ML-r²SCAN with HSE06's shift gives non-crystalline Se₄₈Hf₄₀Zr₁₂ (remark: a learned potential made the glass; this method failed a lab check) a predicted Tauc optical gap of 2.61 eV.
ML-r²SCAN with HSE06's shift predicts that amorphous Ti43Ge40Ba17 oxide (remark: a learned potential made the glass; this method failed a lab check) has a predicted Tauc optical gap of 4.46 eV.
ML-r²SCAN with HSE06's shift gives non-crystalline SrO-B₂O₃-La₂O₃ (19 mol% B₂O₃ and 17 mol% La₂O₃, balance SrO) (remark: a learned potential made the glass; this method failed a lab check) a predicted Tauc optical gap of 5.11 eV.
ML-r²SCAN with HSE06's shift predicts that non-crystalline Ge₆₂Se₃₁Si₇ (remark: a learned potential made the glass; this method failed a lab check) has a predicted Tauc optical gap of 0.60 eV.
ML-r²SCAN with HSE06's shift predicts that amorphous Zr59Li16Hf15Ti10 oxide (remark: a learned potential made the glass; this method failed a lab check) has a predicted Tauc optical gap of 4.58 eV.
ML-r²SCAN with HSE06's shift gives non-crystalline ZrO₂-Nb₂O₅-GeO₂ (23.5 mol% Nb₂O₅ and 19.8 mol% GeO₂, balance ZrO₂) (remark: a learned potential made the glass; this method failed a lab check) a predicted Tauc optical gap of 4.42 eV.
ML-r²SCAN with HSE06's shift gives amorphous Sb21Ge9Se43Ag27 (remark: a learned potential made the glass; this method failed a lab check) a predicted Tauc optical gap of 0.94 eV.
ML-r²SCAN with HSE06's shift gives non-crystalline Te₅₄Se₄₂Sb₄ (remark: a learned potential made the glass; this method failed a lab check) a predicted Tauc optical gap of 0.65 eV.
ML-r²SCAN with HSE06's shift predicts that non-crystalline Ta₀.₅₄Bi₀.₃₇Ca₀.₀₅Zr₀.₀₄O₀.₈₅N₀.₇₉ (remark: a learned potential made the glass; this method failed a lab check) has a predicted Tauc optical gap of 2.89 eV.
ML-r²SCAN with HSE06's shift gives amorphous Bi65Te35 oxide (remark: a learned potential made the glass; this method failed a lab check) a predicted Tauc optical gap of 3.37 eV.
ML-r²SCAN with HSE06's shift gives non-crystalline Ti₀.₆₄Si₀.₂₁Zr₀.₁₅O₁.₄₁N₀.₄ (remark: a learned potential made the glass; this method failed a lab check) a predicted Tauc optical gap of 3.46 eV.
ML-r²SCAN with HSE06's shift predicts that non-crystalline Y₂O₃-Sc₂O₃-ZnO (44.2 mol% Sc₂O₃ and 7.7 mol% ZnO, balance Y₂O₃) (remark: a learned potential made the glass; this method failed a lab check) has a predicted Tauc optical gap of 5.28 eV.
ML-r²SCAN with HSE06's shift gives non-crystalline HfO₂-B₂O₃-Ta₂O₅-Al₂O₃ (17.9 mol% B₂O₃, 13.1 mol% Ta₂O₅ and 6.9 mol% Al₂O₃, balance HfO₂) (remark: a learned potential made the glass; this method failed a lab check) a predicted Tauc optical gap of 5.09 eV.
ML-r²SCAN with HSE06's shift gives non-crystalline Se₄₅S₂₈Ge₂₇ (remark: a learned potential made the glass; this method failed a lab check) a predicted Tauc optical gap of 1.92 eV.
ML-r²SCAN with HSE06's shift gives non-crystalline Hf₄₉Sb₃₂Se₁₉ (remark: a learned potential made the glass; this method failed a lab check) a predicted Tauc optical gap of 2.00 eV.
ML-r²SCAN with HSE06's shift predicts that amorphous Ta64Zn20La16 oxide (remark: a learned potential made the glass; this method failed a lab check) has a predicted Tauc optical gap of 4.81 eV.
ML-r²SCAN with HSE06's shift gives amorphous Si62Al33B5 oxynitride with 18% N (remark: a learned potential made the glass; this method failed a lab check) a predicted Tauc optical gap of 5.87 eV.
ML-r²SCAN with HSE06's shift predicts that non-crystalline Bi₆₄Zr₁₅Se₁₂Ga₉ (remark: a learned potential made the glass; this method failed a lab check) has a predicted Tauc optical gap of 0.98 eV.
ML-r²SCAN with HSE06's shift predicts that non-crystalline GeO₂-ZrO₂-Bi₂O₃ (33.5 mol% ZrO₂ and 11.7 mol% Bi₂O₃, balance GeO₂) (remark: a learned potential made the glass; this method failed a lab check) has a predicted Tauc optical gap of 4.50 eV.
ML-r²SCAN with HSE06's shift predicts that non-crystalline Y₂O₃-ZrO₂-Al₂O₃ (32.3 mol% Y₂O₃ and 21.5 mol% Al₂O₃, balance ZrO₂) (remark: a learned potential made the glass; this method failed a lab check) has a predicted Tauc optical gap of 5.42 eV.
ML-r²SCAN with HSE06's shift gives non-crystalline Se₅₈Te₂₄Ga₁₈ (remark: a learned potential made the glass; this method failed a lab check) a predicted Tauc optical gap of 0.91 eV.
ML-r²SCAN with HSE06's shift predicts that non-crystalline Al₂O₃-Y₂O₃-HfO₂-Sc₂O₃ (26.1 mol% Y₂O₃, 26.1 mol% HfO₂ and 9.6 mol% Sc₂O₃, balance Al₂O₃) (remark: a learned potential made the glass; this method failed a lab check) has a predicted Tauc optical gap of 5.77 eV.
ML-r²SCAN with HSE06's shift predicts that non-crystalline Si₀.₇₈Ba₀.₂₂O₀.₆₄N₀.₇₆ (remark: a learned potential made the glass; this method failed a lab check) has a predicted Tauc optical gap of 4.60 eV.
ML-r²SCAN with HSE06's shift predicts that non-crystalline Se₆₇Zn₁₇Sb₁₆ (remark: a learned potential made the glass; this method failed a lab check) has a predicted Tauc optical gap of 1.33 eV.
ML-r²SCAN with HSE06's shift predicts that non-crystalline Nb₅₄As₂₅Si₂₁ (remark: a learned potential made the glass; this method failed a lab check) has a predicted Tauc optical gap of 2.73 eV.
ML-r²SCAN with HSE06's shift predicts that non-crystalline Te₇₀Se₂₇Ge₃ (remark: a learned potential made the glass; this method failed a lab check) has a predicted Tauc optical gap of 0.60 eV.
ML-r²SCAN with HSE06's shift gives non-crystalline HfO₂-La₂O₃-PbO (29.9 mol% La₂O₃ and 3.9 mol% PbO, balance HfO₂) (remark: a learned potential made the glass; this method failed a lab check) a predicted Tauc optical gap of 4.86 eV.
ML-r²SCAN with HSE06's shift gives non-crystalline As₄₅S₄₀Ge₁₂Te₃ (remark: a learned potential made the glass; this method failed a lab check) a predicted Tauc optical gap of 1.49 eV.
ML-r²SCAN with HSE06's shift predicts that non-crystalline P₃₆Sb₃₄Se₃₀ (remark: a learned potential made the glass; this method failed a lab check) has a predicted Tauc optical gap of 0.74 eV.
ML-r²SCAN with HSE06's shift predicts that non-crystalline La₂O₃-SiO₂-HfO₂ (35.2 mol% HfO₂ and 25.8 mol% La₂O₃, balance SiO₂) (remark: a learned potential made the glass; this method failed a lab check) has a predicted Tauc optical gap of 5.89 eV.
ML-r²SCAN with HSE06's shift predicts that amorphous Al70Mo30 oxynitride with 25% N (remark: a learned potential made the glass; this method failed a lab check) has a predicted Tauc optical gap of 3.54 eV.
ML-r²SCAN with HSE06's shift predicts that amorphous W37Ag32Sn31 oxide (remark: a learned potential made the glass; this method failed a lab check) has a predicted Tauc optical gap of 3.44 eV.